## paraelectric K₂SeO₄
ML-HSE06 results
birefringence δ: 0.012

## Co₂CaAsO₄ in C2
ML-HSE06 results
birefringence δ: 0.207

## K₃SiTe₃ in C2/m
ML-r2SCAN and r2SCAN+rVV10 results
birefringence δ: 0.117

## Sc₄Y₆Te₆S₅O₄ in P3̄
ML-r2SCAN results
birefringence δ: 0.206

## ScAgBaS₃ in P2₁/m
ML-r2SCAN and r2SCAN+rVV10 results
birefringence δ: 0.184

## CdDySbTe in R3m
ML-HSEsol, of the electrons alone, at long wavelengths results
birefringence δ: 0.104

## Sr4Zn5Cd6Si10O35 in P-421m
ML-HSE06 results
birefringence δ: 0.011

## VHfO₄ in I4₁md
ML-PBEsol+U results
birefringence δ: 0.050

## AlMnGd₃Te₇ in P6₃
ML-HSE06 results
birefringence δ: 0.024

## NiV₄Ti₃O₁₄ in Pnma
ML-r2SCAN+U, of the electrons alone, at long wavelengths results
birefringence δ: 0.120

## Nb₂HfO₇ in Pnna
ML-r2SCAN, of the electrons alone, at long wavelengths results
birefringence δ: 0.092

## La₃Rb₃C₈S₁₈ in P1̄
ML-r2SCAN and r2SCAN+rVV10 results
birefringence δ: 0.322